Estimates from a network trained on simulations for known or invented materials (not calculations)

When Ba3LuNi2Ir2O13 (P-6) is calculated with ML-DFT (r2SCAN), the ΔH_f is -1.95 eV/atom. When Zr5HfSi4(130) (P4/m, No. 83) is calculated with ML-DFT (r2SCAN), the surface energy σ is 2.12 J/m². When MgMn6Si6 (P6/mmm) is calculated with ML-DFT (r2SCAN), the modulus of rigidity is 116 GPa. When Mg23Al14.3Si6.1O56.6 glass is calculated with ML-DFT (r2SCAN) (remark: a learned potential made the glass), the estimated bandgap with tail states is 3.82 eV. When the Rh(001)–Ti-ended Ti2SC(0001) (211 MAX type) interface is calculated with ML-r2SCAN+rVV10 (remark: this method failed a lab check), the work of separation is 5.93 J/m². When Li3PaHgI10 (P42/mmc) is calculated with ML-r2SCAN+rVV10, the conduction-band effective mass is 10.0 mₑ. We ran ML-DFT (r2SCAN) on amorphous Ni29Zn34W37 (remark: a learned potential made the glass) and found that its mass density is 13.07 g/cm^3. We ran ML-DFT (r2SCAN) on KBe5Al4B11O28 (P2) and found that its Tr(κ_L)/3 of the isotopically pure material at 300 K (BTE, r2SCAN functional) is 19.8 W/(m K). We ran ML-DFT (r2SCAN) on LiLa4AuGe2(111) (I4/mcm, No. 140) and found that its surface energy σ is 0.89 J/m². When TiN(100) [Fm-3m]/Rb2As3(111) [Fmmm], fit 2 is calculated with ML-r2SCAN+rVV10 with HSE06 band edges (remark: this method failed a lab check), the Φ_Bn is 0.37 eV. We ran ML-DFT (r2SCAN) on Sr3Y3Ni8Pt8C6 (Cmmm, No. 65) and found that its intrinsic resistivity at 300 K is 44.6 micro-ohm cm. When the (131) surface of ZrTiN (C2/m) is calculated with ML-RPBE, the OH adsorption energy (RPBE) is -2.26 eV. We ran ML-DFT (r2SCAN) on YNbMn2B8 (P2/m, No. 10) and found that its modulus of rigidity is 193 GPa. When Ca0.5Pb0.5ZrO3/BaSnO3 on PrScO3(001) is calculated with an ML model of a dielectric-dependent hybrid+SOC (remark: this method failed a lab check), the ΔE_c (BaSnO3 relative to Ca0.5Pb0.5ZrO3) is -2.50 eV. We ran ML-DFT (r2SCAN) on LaMoS3 (Pnma, No. 62) and found that its electronic part of the relative permittivity at the r²SCAN level is 11.3. We ran ML-DFT (r2SCAN) on the (100) surface of SnBr2 (Fd-3m) and found that its E_vac − E_VBM is 6.18 eV. When the K(110)–NiSi(111) (MnP type) interface is calculated with ML-r2SCAN+rVV10 (remark: this method failed a lab check), the work of separation is 1.31 J/m². When Sr2RhAu3Al4 (P-4m2, No. 115) is calculated with ML-DFT (r2SCAN), the modulus of rigidity is 29.7 GPa. When La3Eu2Si5O15F5 (Pna21) is calculated with ML-DFT (r2SCAN), the valence-band hole effective mass is 19.9 mₑ. We ran ML-DFT (r2SCAN) on GaFeBi2O8 (C2/c, No. 15) and found that its estimated energy band gap is 0.17 eV. We ran ML-r2SCAN+rVV10 on BiOI monolayer in contact with Ir(111) and found that its work of adhesion W_adh for rigid separation is 0.59 J/m². When YScO3(100) [Pnma] on CrSi2(10-10) [P6_222] is calculated with ML-r2SCAN+rVV10 with HSE06 band edges, the ΔE_v (YScO3 relative to CrSi2) is -3.80 eV. We ran ML-DFT (r2SCAN) on Mn14Zn9Ge6C2 (R-3c, No. 167) and found that its bulk modulus B_0 is 92 GPa. We ran ML-r2SCAN+rVV10 on Tl2GeSe2S (C2/m, No. 12) and found that its valence-band hole effective mass is 0.66 mₑ. We ran ML-r2SCAN with HSE06 band edges on N on O's site in Fr2SnO3 (Cmcm) (remark: further charges may be stable) and found that its acceptor ionization energy (-/0) is 2.31 eV. We ran ML-r2SCAN+rVV10 with HSE06 band edges on Hf3AlN(001) [Cmcm]/Al4Sn3S12(001) [P-1] (remark: this method failed a lab check) and found that its Φ_Bn is 0.28 eV. When Cmcm TiSi2(010) on I4/mmm Ca4As2O(001), fit 2 is calculated with ML-r2SCAN+rVV10 (remark: this method failed a lab check), the work of separation is 1.17 J/m². We ran ML-r2SCAN+rVV10 on Ca6AlGaAs6 (Cm, No. 8) (at 300 K) and found that its k_L (no isotope scattering) is 1.58 W/(m K). We ran ML-r2SCAN with HSE06's shift on amorphous In66K23P7Na4 oxide (remark: a learned potential made the glass; this method failed a lab check) and found that its estimated Tauc band gap is 2.48 eV. When AgBr(100) [Fm-3m] on top of Ta3N5(110) [Cmcm] is calculated with ML-r2SCAN+rVV10 (remark: this method failed a lab check), the work of separation is 0.80 J/m². When SrY5S6 (C2/m) is calculated with ML-r2SCAN+rVV10, the ΔH_f is -2.33 eV/atom. We ran ML-DFT (r2SCAN) on CaNi on an a-HfSiO4 substrate (remark: a learned potential made the glass; this method failed a lab check) and found that its EWF is 3.70 eV.